Estimates for ideal, clean interfaces

[ML-r2SCAN+rVV10] CrB-type NiB(010) on top of B2 TiRe(110): W_sep = 5.33 J m-2